Note: every value here is a machine-learned estimate of the named method's result; none was calculated or measured. Some random noise has been added.

[estimated r2SCAN] The work of separation (relaxed separated slabs minus the joined interface, per unit area, with the impurity on its preferred side) for Sb(0001) in contact with fluorite-type CaF2(111) across an interface containing a sheet density of 5.2e14 O atoms per cm² (remark: not checked against measurements) is 0.1 J/m2.
The relaxed interfacial work of separation obtained with estimated r2SCAN for the Sn(100)-on-corundum-type Al2O3(0001) interface carrying B at an areal density of 11.1 nm^-2 (remark: not checked against measurements) is about 0.91 J/m2.
For Sc substituting for Al paired with interstitial Pt at nearest-neighbour distance in rhombohedral LaAlO3, the neutral-pair binding energy (positive when the pair is more stable than its separate neutral parts) expected from estimated HSE06 is 0.92 eV.
Note on an interface between ScAl3 and SiGe(001) containing the Na_i defect (remark: an idealized interface): segregation energy (negative when the best interface site is more stable than a site inside the semiconductor) with estimated r2SCAN is -2.2 eV.
Estimated r2SCAN impurity-modified work of separation for the Al(001)/Al-ended aluminium diboride-type AlB2(0001) boundary decorated with Mg at 3.2 atoms per nm² (remark: not checked against measurements): 1.9 J/m2.
Estimated HSE06 pairing energy (isolated neutral defects minus neutral pair, positive if bound) for F at a site normally held by Se in the first coordination shell of an extra Ni atom on the monolayer in monolayer MoSe2: about 0.98 eV.
Note that the estimated r2SCAN interfacial segregation energy (energy at the preferred interface site, taking the semiconductor interior as zero) for BaSi6 on Si(001) with Hf at an interstitial site at the interface (remark: an idealized interface) is about -1.3 eV.
Checked the estimated r2SCAN work of separation (relaxed, with the impurity staying on whichever surface gives the lower energy) for the CuPd(110)/β-YF3-type YF3(001) junction incorporating H at a coverage of 2/3 ML (remark: not checked against measurements) and got about 0.4 J/m2.
The estimated HSE06 functional places the neutral-pair binding energy (positive when the pair is more stable than its separate neutral parts) for the nearest-neighbour pair of a single vanadium interstitial and the Zr_i defect in cubic BN at 3.7 eV.
Evaluating the relaxed separation work for pseudobrookite-type Ta3N5(110) coated with Ag(111), with S at 4.4 atoms per nm² at the boundary (remark: not checked against measurements) with estimated r2SCAN gives about 0.4 J/m2.
